# ML estimates for known or invented materials

We ran ML-r²SCAN+rVV10 shifted to the HSE06 gap on tetragonal AgHg4K3Li3RbTe8 (space group No. 119) and found that its direct absorption onset at α = 10 μm⁻¹ is 2.30 eV.